crystal & space group & system & functional & remark & result \\
\hline
Ba$_2$IrF$_8$ & Imm2 & - & ML-r2SCAN shifted to the HSE06 gap & - & long-wavelength birefringence 0.058 \\
K$_2$Li$_{14}$Pb$_3$O$_{14}$ & Immm & - & ML-r2SCAN & - & vibrational Helmholtz energy A$_{vib}$ at 100 K 66.2 meV atom⁻¹ \\
ordered Sc$_{0.25}$Ga$_{0.75}$N & Cm & Cr-for-Ga substitution ($\mathrm{Cr_{Ga}}$), defect formation energy minimized over growth conditions & ML-r2SCAN with HSE06 band edges & further charges may be stable & defect formation energy ΔH$_D$,q (q = -1, E$_F$ = E$_V$) 4.38 eV \\
K4Ru4Nb13 & P2/c & - & ML-r2SCAN & - & magnetic moment per atom 0.000 μB/atom \\
Sc$_4$TaPd$_2$Ru$_2$Pt$_4$ & P$\bar{3}$m1 & - & ML-r2SCAN & - & ħω_p,min 3.18 eV \\
ScAg3H3SeF7 & Pmmn & - & ML-DD-r2SCANH & - & excess of the smallest direct bandgap over the fundamental bandgap at the DD-r2SCANH level 0.022 eV \\
SrScCrO6 & P312 & - & ML-r2SCAN & - & ε$_2$^inter(1 eV) 2.34 \\
Sn (100)–Ni$_2$Si (100) (Co2Si type) interface & - & - & ML-r2SCAN+rVV10 & - & interfacial distance 1.76 Å \\
Na$_2$SnSeO$_6$ & P$\bar{3}$1c & - & ML-r2SCAN & - & mass density 4.60 g/cm^3 \\
BeCN$_2$ & I$\bar{4}$2d & Na-for-Be substitution ($\mathrm{Na_{Be}}$) & ML-DD-RSH-CAM & further charges may be stable & (0/-) thermodynamic transition level below the conduction band edge 5.36 eV \\
ordered In$_{0.5}$Ga$_{0.5}$Mg$_2$ & Cmmm & - & ML-r2SCAN & - & R$_{min}$ at the reflectivity dip 77.8 % \\
Ca$_3$BeO$_4$ & I$\bar{4}$2m & - & ML-r2SCAN & - & electron effective mass for density of states calculations 0.50 m₀ \\
VNi3 & Cmcm & - & ML-r2SCAN & - & ε$_2$^inter(0.5 eV) 50 \\
Pt3GaSi5 & Imm2 & - & ML-r2SCAN & - & elastic constant C$_{66}$ 45.4 GPa \\
Sc$_2$ZrIn$_4$Pt & I4/mmm & - & ML-r2SCAN & - & T$_{vis}$ of a 10 nm film 23.5 % \\
CoAgTa$_2$ & P4/mmm & - & ML-r2SCAN & - & bulk modulus 174 GPa \\